Rough figures, taken from calculations and perturbed at random

According to approximate DFT-HSE06, calcium at the lanthanum position complexed with magnesium at the aluminum position (Ca(La)–Mg(Al)) in rhombohedral lanthanum aluminate (remark: the host may rearrange around Ca_La–Mg_Al(+2); the host may rearrange around Ca_La–Mg_Al(+1)) has a trap level E_t − E_v (2+/1+) of 0.69 eV.
At the approximate DFT-HSE06 level, fluorine at the oxygen position complexed with fluorine at the oxygen position (F(O)–F(O)) in theta-alumina shows a trap level E_t − E_v (0/1-) of 6.42 eV.
At the approximate DFT-HSE06 level, strontium at the zirconium position complexed with a vacancy on the oxygen sublattice (Sr(Zr)–V(O)) in monoclinic zirconia [P21/c, no. 14] shows a trap level E_t − E_v (1-/2-) of 4.83 eV.
At the approximate DFT-HSE06 level, fluorine at the oxygen position complexed with a vacancy on the oxygen sublattice (F(O)–V(O)) in magnesium oxide (MgO) shows a trap level E_t − E_v (2+/1+) of 3.56 eV.
According to approximate DFT-HSE06, magnesium at the gallium position complexed with a vacancy on the gallium sublattice (Mg(Ga)–V(Ga)) in monoclinic gallium oxide (remark: Mg_Ga–v_Ga(+2) can rearrange into a lower defect; the host may rearrange around Mg_Ga–v_Ga(+2); Mg_Ga–v_Ga(+1) can rearrange into a lower defect; the host may rearrange around Mg_Ga–v_Ga(+1); Mg_Ga–v_Ga can rearrange into a lower defect) has a trap level E_t − E_v (2+/1+) of 0.19 eV.
At the approximate DFT-HSE06 level, C on O's site next to C on O's site in bixbyite In2O3 [Ia-3] (remark: C_O–C_O(+6) may not be converged; a level of C_O–C_O may be missing) shows a trap level E_t − E_v (6+/4+) of -0.28 eV.
At the approximate DFT-HSE06 level, boron at the carbon position (B(C)) in 4H-silicon carbide [P63mc, no. 186] shows a trap level E_t − E_v (0/1-) of 0.58 eV.
At the approximate DFT-HSE06 level, F on O's site next to a vacancy of Hf in HfZrO4 [Pc] (an ordered alloy) (remark: the host may rearrange around F_O–v_Hf(0); F_O–v_Hf can rearrange into a lower defect) shows a trap level E_t − E_v (0/3-) of 1.19 eV.